Rough figures, taken from calculations and perturbed at random.

With the approximate HSE06 functional, the migration barrier (in all three dimensions) for He hopping between interstitial positions in fluorite-type CaF₂ (net charge 0) works out to 1.7 eV.
The approximate r2SCAN result for the migration barrier (along [0 0 1]) of Fe hopping between interstitial positions in rutile SnO₂ (doubly positive, unpaired electrons: 4) (remark: In r2SCAN, at the highest saddle, a mostly filled level lies 0.29 eV above the host's conduction edge, so with that method's gap the defect may not hold this charge there) is about 0.74 eV.
Our approximate HSE06 estimate of the migration barrier (along [0 0 1]) for S hopping between interstitial positions in zircon-type ZrSiO₄ (doubly negative) (remark: In r2SCAN a form with the displaced host atom further from the guest, or the host further rearranged, lies up to 0.7 eV below the lowest compact form) is about 0.1 eV.
The migration barrier (in all three dimensions) that approximate HSE06 assigns to diffusion of Ca-site Si via Ca vacancies in fluorite-type CaF₂ (net charge 0) is 1.33 eV.
The approximate HSE06 number for the migration barrier (within the (0 0 1) plane) of Zn hopping between interstitial positions in wurtzite AlN (doubly positive) is 0.79 eV.
For Mn hopping between interstitial positions in 4H-SiC (singly positive) (remark: The lowest form's or the saddle's largest moves, in the smaller cell and then in HSE06, add up to over 0.8 Å, so HSE06's value is less sure; At the highest saddle the closed shell isn't the lowest electronic state; If the spin changes on the way, to 2 unpaired electrons, the barrier in r2SCAN in the smaller cell could be as low as 3.01 eV; If the spin changes on the way, to 4 unpaired electrons, the barrier in r2SCAN could be as low as 2.41 eV; If the spin changes on the way, to 4 unpaired electrons, the barrier in HSE06 could be as low as 2.28 eV), the approximate HSE06 migration barrier (within the (0 0 1) plane) is 3.5 eV.
System: C hopping between interstitial positions in α-quartz GeO₂ (net charge 0); functional: approximate r2SCAN; migration barrier (along [0 0 1]): about 2.8 eV.
